Machine-learning estimates, not calculations

Cu(100) [Fm-3m] on a Sn(100) [I4₁/amd] substrate by surrogate r2SCAN+rVV10 => ideal work of separation (W_sep) 2.07 J m⁻²
Fm-3m PrN(100) on I-42d ZnSnAs2(100) by surrogate r2SCAN+rVV10 => ideal work of separation (W_sep) 0.95 J m⁻²
BAs(111)B [F-43m] on a MoS₂(0001) [P6₃/mmc] substrate by surrogate r2SCAN+rVV10 => ideal work of separation (W_sep) 0.31 J m⁻²
Tc(10-10) [P6₃/mmc] on a LaTe(100) [Fm-3m] substrate by surrogate r2SCAN+rVV10 => ideal work of separation (W_sep) 2.49 J m⁻²
CuSe₂(010) [Pnnm] on a CaSnF₆(11-20) [R-3] substrate by surrogate r2SCAN+rVV10 (remark: this method failed a lab check: work of separation) => ideal work of separation (W_sep) 0.27 J m⁻²
Mo₃Ge(100) [Pm-3n] on a HfMo₂(100) [Fd-3m] substrate by surrogate r2SCAN+rVV10 => ideal work of separation (W_sep) 5.2 J m⁻²
Pnma YCuS2(100) on Pmn21 Cu2HgSiS4(010) by surrogate r2SCAN+rVV10 => ideal work of separation (W_sep) 0.71 J m⁻²
CuS₂(100) [Pa-3] on a Ba₂ZnN₂(001) [I4/mmm] substrate by surrogate r2SCAN+rVV10 (remark: this method failed a lab check: work of separation) => ideal work of separation (W_sep) 1.04 J m⁻²
TbTe(100) [Fm-3m] on a SnTe(110) [Fm-3m] substrate by surrogate r2SCAN+rVV10 (remark: this method failed a lab check: work of separation) => ideal work of separation (W_sep) 0.79 J m⁻²
P213 PdGa(110) on Pm-3m SrHg(111) by surrogate r2SCAN+rVV10 => ideal work of separation (W_sep) 1.92 J m⁻²
Co(111) [Fm-3m] on a Nb₄O₅(201) [P4₂/nmc] substrate by surrogate r2SCAN+rVV10 => ideal work of separation (W_sep) 2.76 J m⁻²
Si₃N₄(0001) (β-silicon nitride structure)–RuAl(110) interface by surrogate r2SCAN+rVV10 (remark: this method failed its lab check) => separation work 2.54 J m⁻²
YAg(100) [Pm-3m] on a BaZrO₃(100) [Pm-3m] substrate by surrogate r2SCAN+rVV10 (remark: this method failed a lab check: work of separation) => ideal work of separation (W_sep) 1.8 J m⁻²
Co(10-10) [P6₃/mmc] on a CaAgAs(0001) [P-62m] substrate by surrogate r2SCAN+rVV10 (remark: this method failed a lab check: work of separation) => ideal work of separation (W_sep) 1.34 J m⁻²
InP(111)B [F-43m] on a SrCaGe(001) [Pnma] substrate by surrogate r2SCAN+rVV10 => ideal work of separation (W_sep) 1.58 J m⁻²
Ge₂ON₂(110) [Cmc2₁] on a SrCaSn(001) [Pnma] substrate by surrogate r2SCAN+rVV10 => ideal work of separation (W_sep) 2.14 J m⁻²